Surrogate-model predictions

ML-predicted HSE06 run on monoclinic HfO2, complex of hafnium-site tungsten and hafnium-site sodium (remark: shallow levels aren't counted) finished: double donor level (1+/2+) below Ec = 5.25 eV